Surrogate-model predictions

Formula	Theory	Ideal work of separation [J/m^2]
α2-Ti3Al(10-10) on top of hexagonal Ni3N(11-21)	ML-estimated r²SCAN+rVV10	5.22